Machine-learning estimates, not calculations

Within ML-HSE06, the Fe_B–Cl_N center in h-BN (P6₃/mmc) (remark: shallow levels aren't counted) is found to have a (0/-1) level relative to the valence band maximum of 4.83 eV. Within surrogate HSE06, the In_Ga–As_O center in β-Ga₂O₃ (remark: shallow levels aren't counted) is found to have a (+5/+3) level relative to the valence band maximum of 0.97 eV. The Nb_Ga–Mn_Ga center in wurtzite GaN (P6₃mc) was studied in ML-predicted HSE06 (remark: shallow levels aren't counted), where its (+1/0) level relative to the valence band maximum equals 2.45 eV. F on O's site next to P on O's site in InGaZnO4 (P2/m) (an ordered alloy) was studied in estimated HSE06 (remark: shallow levels aren't counted), where its (+6/+4) level relative to the valence band maximum equals 0.72 eV.